Estimates for ideal, clean interfaces

cubic iron(100)/hexagonal beryllium(0001) junction by ML-estimated r2SCAN+rVV10 => work of interfacial separation 4.17 J/m²
hexagonal tantalum diboride (10-11)/C11b TaNi2(110) junction by ML-estimated r2SCAN+rVV10 => work of interfacial separation 4.36 J/m²
P213 CoSi(110) on P63/mmc Pt2B(0001) by ML-estimated r2SCAN+rVV10 => work of interfacial separation 3.5 J/m²
hexagonal ruthenium(0001)/CrSi2-type tantalum digermanide (10-11) junction by ML-estimated r2SCAN+rVV10 => work of interfacial separation 4.03 J/m²
cubic hafnium nitride (100)/cubic niobium-tin(110) junction by ML-estimated r2SCAN+rVV10 => work of interfacial separation 3.05 J/m²
hexagonal Mo2GaC(0001)/tetragonal lanthanum oxybromide (001) junction by ML-estimated r2SCAN+rVV10 (remark: this method failed a lab check: work of separation) => work of interfacial separation 0.75 J/m²
MgCu2-type ScNi2(110)/tetragonal Ti5Se4(100) junction by ML-estimated r2SCAN+rVV10 => work of interfacial separation 1.89 J/m²
cubic MgAu(110)/cubic tetrairon nitride (100) junction by ML-estimated r2SCAN+rVV10 => work of interfacial separation 2.73 J/m²
hexagonal tungsten diboride (0001)/hexagonal scandium diboride (10-11) junction by ML-estimated r2SCAN+rVV10 => work of interfacial separation 4.32 J/m²
L12 TmIn3(100)/α-Co2Si(100) junction by ML-estimated r2SCAN+rVV10 => work of interfacial separation 3.45 J/m²
trigonal Co2AlSi2(01-11)/tetragonal V3B2(100) junction by ML-estimated r2SCAN+rVV10 => work of interfacial separation 4.86 J/m²
D019 trititanium aluminide (10-10)/hexagonal technetium(0001) junction by ML-estimated r2SCAN+rVV10 => work of interfacial separation 4.99 J/m²
cubic hafnium oxide (110)/tetragonal NiSi3P4(100) junction by ML-estimated r2SCAN+rVV10 => work of interfacial separation 0.64 J/m²
Pmmn RuB2(100) on P6/mmm NbAu2(10-10) by ML-estimated r2SCAN+rVV10 => work of interfacial separation 5.22 J/m²
tetragonal Ta2Se(001)/L12-ordered CuAu3(110) junction by ML-estimated r2SCAN+rVV10 => work of interfacial separation 0.95 J/m²
tetragonal titanium trialuminide (001)/monoclinic alumina(100) junction by ML-estimated r2SCAN+rVV10 (remark: this method failed a lab check: work of separation) => work of interfacial separation 0.62 J/m²